A fitted model's guesses for real and hypothetical materials:

With ML-r2SCAN with HSE06's shift, we obtain for amorphous Hf$_{0.9}$La$_{0.05}$Sc$_{0.05}$O$_{x}$ (remark: a learned potential made the glass; this method failed a lab check) a predicted Tauc band gap of 5.5 eV. Calculations on amorphous lanthanum zirconium hafnium oxynitride (La$_{0.48}$Zr$_{0.32}$Hf$_{0.2}$O$_{0.826}$N$_{0.623}$) with ML-r2SCAN with HSE06's shift (remark: a learned potential made the glass; this method failed a lab check) yield a predicted Tauc band gap of 3.1 eV. With ML-r2SCAN with HSE06's shift, we obtain for amorphous Si$_{0.76}$Zn$_{0.15}$W$_{0.09}$O$_{x}$ (remark: a learned potential made the glass; this method failed a lab check) a predicted Tauc band gap of 5.0 eV. Calculations on amorphous hafnium zirconium oxynitride (Hf$_{0.81}$Zr$_{0.19}$O$_{0.858}$N$_{0.761}$) with ML-r2SCAN with HSE06's shift (remark: a learned potential made the glass; this method failed a lab check) yield a predicted Tauc band gap of 3.2 eV. Calculations on amorphous Ge$_{0.43}$Al$_{0.38}$Ga$_{0.19}$O$_{x}$ with ML-r2SCAN with HSE06's shift (remark: a learned potential made the glass; this method failed a lab check) yield a predicted Tauc band gap of 4.2 eV. With ML-r2SCAN with HSE06's shift, we obtain for amorphous Si55Mg35Ba10 oxynitride with 66% N (remark: a learned potential made the glass; this method failed a lab check) a predicted Tauc band gap of 4.3 eV. With ML-r2SCAN with HSE06's shift, we obtain for amorphous La56Se38Al6 oxide (remark: a learned potential made the glass; this method failed a lab check) a predicted Tauc band gap of 4.8 eV. With ML-r2SCAN with HSE06's shift, we obtain for amorphous Al$_{0.65}$Ta$_{0.3}$Nb$_{0.05}$O$_{x}$ (remark: a learned potential made the glass; this method failed a lab check) a predicted Tauc band gap of 4.7 eV. With ML-r2SCAN with HSE06's shift, we obtain for amorphous Si$_{0.57}$La$_{0.27}$Mg$_{0.11}$K$_{0.05}$O$_{x}$ (remark: a learned potential made the glass; this method failed a lab check) a predicted Tauc band gap of 6.5 eV. Calculations on amorphous Si80Ga12Li8 oxide with ML-r2SCAN with HSE06's shift (remark: a learned potential made the glass; this method failed a lab check) yield a predicted Tauc band gap of 6.0 eV. With ML-r2SCAN with HSE06's shift, we obtain for amorphous Ta$_{0.6}$Al$_{0.3}$Te$_{0.1}$O$_{x}$ (remark: a learned potential made the glass; this method failed a lab check) a predicted Tauc band gap of 4.6 eV. Calculations on amorphous Sb$_{0.43}$S$_{0.34}$Te$_{0.23}$ with ML-r2SCAN with HSE06's shift (remark: a learned potential made the glass; this method failed a lab check) yield a predicted Tauc band gap of 1.0 eV.